Estimates for ideal, clean interfaces

We ran ML-predicted r2SCAN+rVV10 on fluorite-type ThO2(110) covered by Au(001) (remark: this method failed a lab check: a work of adhesion's change between two substrates) and found that its work of separation is 1 J m⁻². When TaB2(10-11)/NiO(100) is calculated with ML-predicted r2SCAN+rVV10 (remark: this method failed a lab check: work of separation), the work of separation is 1.43 J m⁻². When Ni3P(110)/Hf2Si(211) is calculated with ML-predicted r2SCAN+rVV10, the work of separation is 3.63 J m⁻². We ran ML-predicted r2SCAN+rVV10 on YSe(100)/Al(100) and found that its work of separation is 1.69 J m⁻². When P-62m Pd2Ge(10-10) on I4/m Ti5Se4(100) is calculated with ML-predicted r2SCAN+rVV10, the work of separation is 1.34 J m⁻². When MgAg(111)/Li2Se(111) is calculated with ML-predicted r2SCAN+rVV10 (remark: this method failed a lab check: work of separation), the work of separation is 0.64 J m⁻². When SrGa4(112)/SrMg2N2(0001) is calculated with ML-predicted r2SCAN+rVV10 (remark: this method failed a lab check: work of separation), the work of separation is 1.02 J m⁻². When FePd(001)/NiSi(111) is calculated with ML-predicted r2SCAN+rVV10, the work of separation is 4.25 J m⁻².